Surrogate-model predictions

Compound	Theory	Work of interfacial separation [J/m2]
hexagonal WS2(0001)/tetragonal CuGaSe2(101) interface	ML-estimated r²SCAN+rVV10	0.22